Machine-learning estimates, not calculations

YPt2(110) on top of FeRh(100) was studied in ML-r2SCAN+rVV10, where its separation work equals 3.7 J m-2. Within ML-r2SCAN+rVV10, FePt(001) on top of Ir3Si(110) is found to have a separation work of 6.4 J m-2.